Machine-learning estimates, not calculations

When Pm-3m NbRh3(100) on P4/nmm SnO(001) is calculated with ML-r2SCAN+rVV10 (remark: this method failed a lab check: work of separation), the work of separation is 2.49 J m⁻².